A fitted model's guesses for real and hypothetical materials (not simulated directly)

formula; space group; method; remark; result
tetragonal Rh6Bi7Er2O24; I4/mmm; ML-r²SCAN; 4f levels left out; predicted bandgap 0.00 eV
monolayer WSi2N4 on RhTe2; -; ML-r2SCAN+rVV10; -; unrelaxed interfacial cleavage energy 0.29 J/m2